Estimated by a model fitted to DFT

When Mo on Al's site next to S on O's site in α-Al2O3 (R-3c) is calculated with ML-predicted HSE06 (remark: shallow levels aren't counted), the transition level above valence band (+1/0) is 4.42 eV.